Sn$_2$As$_2$S$_5$ [P-3m1] by ML-r2SCAN+rVV10 → volume 22.5 Å³ per atom
monoclinic ZrHfCd2O6 [P2_1/c, #14] by ML-DFT-r2SCAN → hole polaron mass 5.3 m_e